ML estimates for real and hypothetical materials.

1. monoclinic Zr2Pd2S3 in C2/m: ML-r2SCAN (remark: probably metallic, and in good metals electrons carry most of the heat) theoretical minimum κL 0.784 W/m·K
2. tetragonal MgAg4In5 in P4/mmm: ML-r2SCAN (remark: probably metallic, and in good metals electrons carry most of the heat) theoretical minimum κL 0.391 W/m·K